In place of calculations or measurements, all entries below give a machine-learned model's estimate of what the named method would yield. Some random noise has been added.

The entry for a pair made of a H interstitial and an As atom occupying a Cu lattice site in Cu2O (Pn-3m) records the ML-DFT-HSE06 binding energy of the complex (positive if bound) for neutral pair from neutral constituents as 1.9 eV.
For interstitial zinc where Pd2Si meets SiGe(110) (remark: an idealized interface), ML-DFT-r2SCAN gives the minimum segregation energy (interface minus semiconductor interior, at the most favourable site) as about -2.12 eV.
The value we adopt for the ML-DFT-r2SCAN separation energy per unit area (after relaxation, impurity kept on the side that minimizes the energy) of the NiAl(110)/TiB(101) (FeB structure) boundary decorated with chlorine at a coverage of 1/3 ML (remark: not checked against measurements) is 0.0 J/m².
Method: ML-DFT-HSE06; property: binding energy (positive if they attract) (between neutral defects); structure: the C interstitial next to the Nb interstitial in Te1 Zn1; value: 3.9 eV.
Entry for Pt(001)/PtCoO2(11-20) (delafossite structure) with a sheet density of 1.4e15 nitrogen atoms per cm² between film and substrate (remark: this method has passed no lab check, and failed one on pairs that react): ML-r2SCAN+rVV10 interfacial work of separation (both surfaces relaxed, impurity retained by the one that binds it more strongly) = about 0.68 J/m².
If ML-DFT-HSE06 is used for a tellurium–silver defect pair (Te_Ge–Ag_i) in germanium, the resulting binding energy (neutral defects, positive means attraction) is 0.8 eV.
For the iron interstitial at an interface site in the amorphous Hf0.7Al0.3O1.59N0.18/SiGe(100) stack (remark: an idealized interface; a learned potential made the glass), the ML-DFT-r2SCAN segregation energy per atom (most stable interface position minus a position inside the semiconductor) is about 0.07 eV.
Going by ML-DFT-r2SCAN, the bulk-to-interface segregation energy for an interface between Cr (bcc) and Ge(100) containing substitutional tin (remark: an idealized interface) should be -0.2 eV.
ML-DFT-r2SCAN puts the work of separation after relaxation for the interface between Sn(100) and LiNbO3(11-20) (lithium niobate structure) containing chlorine impurities at 5.7e14 cm⁻² (remark: not checked against measurements) at about 0.6 J/m².
When ZnGa2O4(001) (spinel structure) coated with Ir(111), with silicon at a coverage of 3/4 ML at the boundary (remark: not checked against measurements) is treated with ML-DFT-r2SCAN, the interfacial work of separation is about 0.9 J/m².
Density functional theory with ML-DFT-r2SCAN puts the work of separation after relaxation for the NiAl(110)/WSi-terminated W5Si3(110) (W5Si3 structure) boundary decorated with oxygen at an areal density of 5.2 nm^-2 (remark: not checked against measurements) at 1.5 J/m².
